Machine-learning estimates, not calculations

orthorhombic ScGe(001) with an α-Ti3SiC2(0001) overlayer | ML-r2SCAN+rVV10 | separation work: 3.1 J/m2
Fm-3m TaN(100) on Fd-3m LiGa(100) | ML-r2SCAN+rVV10 | separation work: 1.6 J/m2
tetragonal Bi2O2Te(103) with a perovskite Ti3AlC(100) overlayer | ML-r2SCAN+rVV10 (remark: this method failed a lab check: work of separation) | separation work: 2.5 J/m2
rhombohedral Sr2NI(0001) with an orthorhombic HfTe5(010) overlayer | ML-r2SCAN+rVV10 (remark: this method failed a lab check: work of separation) | separation work: 0.3 J/m2
Cu(001)/Ti2N(111) (anti-rutile structure) | ML-r2SCAN+rVV10 (remark: this method has passed no lab check, and failed one on pairs that react) | ideal work of separation (W_sep): 2.9 J/m2
R-3m PdCoO2(0001) on P63/mmc Co(0001) | ML-r2SCAN+rVV10 | separation work: 4.6 J/m2
rhombohedral Sr2NI(10-14) with a cubic FeRh(100) overlayer | ML-r2SCAN+rVV10 (remark: this method failed a lab check: work of separation) | separation work: 1.8 J/m2
L10 MnPt(001) with a monoclinic Sr2Ru3O10(10-1) overlayer | ML-r2SCAN+rVV10 | separation work: 4.6 J/m2
Nb(110)/NiSi2(111) (fluorite structure) | ML-r2SCAN+rVV10 (remark: this method has passed no lab check, and failed one on pairs that react) | ideal work of separation (W_sep): 3.6 J/m2
orthorhombic Mo2C(111) with a tetragonal ZrSiS(001) overlayer | ML-r2SCAN+rVV10 | separation work: 2.1 J/m2
trigonal IrGe4(10-11) with a marcasite-type NiSb2(101) overlayer | ML-r2SCAN+rVV10 | separation work: 1.5 J/m2
fcc Al(111) with a hexagonal WC(10-11) overlayer | ML-r2SCAN+rVV10 | separation work: 3.9 J/m2
orthorhombic MgSiN2(010) with a perovskite GdScO3(110) overlayer | ML-r2SCAN+rVV10 | separation work: 2.1 J/m2
M-LiTa3O8(110) with a tetragonal WO3(001) overlayer | ML-r2SCAN+rVV10 | separation work: 0.1 J/m2
rhombohedral CdCN2(01-12) with a fcc Pd(111) overlayer | ML-r2SCAN+rVV10 (remark: this method failed a lab check: work of separation) | separation work: 1.2 J/m2
rhombohedral RbHoS2(10-14) with a monoclinic VS4(11-1) overlayer | ML-r2SCAN+rVV10 | separation work: 0.3 J/m2
P42/mnm MoO2(001) on Fm-3m KI(110) | ML-r2SCAN+rVV10 (remark: this method failed a lab check: work of separation) | separation work: 0.5 J/m2
Fm-3m TiN(100) on I-42d AgAlS2(101) | ML-r2SCAN+rVV10 (remark: this method failed a lab check: work of separation) | separation work: 1.1 J/m2
rhombohedral SnSb2Te4(0001) with a hexagonal NbN(10-11) overlayer | ML-r2SCAN+rVV10 (remark: this method failed a lab check: work of separation) | separation work: 1.8 J/m2
Cmcm ZrSi2(001) on R-3m CdCN2(01-12) | ML-r2SCAN+rVV10 (remark: this method failed a lab check: work of separation) | separation work: 1.2 J/m2
bcc Li(100) with an orthorhombic TiGe2(111) overlayer | ML-r2SCAN+rVV10 | separation work: 1.9 J/m2
rhombohedral NaLuS2(0001) with a hexagonal WSe2(0001) overlayer | ML-r2SCAN+rVV10 | separation work: 0.3 J/m2
cubic Nb3Pt(111) with an A15 Nb3Te(111) overlayer | ML-r2SCAN+rVV10 | separation work: 5 J/m2
Pm-3n Nb3Sn(100) on P6/mmm HfB2(0001) | ML-r2SCAN+rVV10 | separation work: 4.5 J/m2
Pm-3n Nb3Pt(110) on P63/mmc Co(10-10) | ML-r2SCAN+rVV10 | separation work: 4.4 J/m2
monoclinic BiO2(100) with a cubic Co2MnSi(110) overlayer | ML-r2SCAN+rVV10 (remark: this method failed a lab check: work of separation) | separation work: 1 J/m2
hexagonal Tc(0001) with a cubic TaN(100) overlayer | ML-r2SCAN+rVV10 | separation work: 3.8 J/m2
rhombohedral LaCuO2(01-12) with a body-centered tetragonal In(001) overlayer | ML-r2SCAN+rVV10 (remark: this method failed a lab check: work of separation) | separation work: 0.7 J/m2
orthorhombic Zr3AlN(021) with a CsCl-type NdZn(100) overlayer | ML-r2SCAN+rVV10 | separation work: 2.8 J/m2
cubic BaS(100) with a hexagonal CdSe(10-10) overlayer | ML-r2SCAN+rVV10 | separation work: 0.6 J/m2
tetragonal Pd4S(100) with a C15 MgCu2(111) overlayer | ML-r2SCAN+rVV10 | separation work: 3.6 J/m2
R-3m PtTe(0001) on Pm-3m ScPt(111) | ML-r2SCAN+rVV10 | separation work: 1.7 J/m2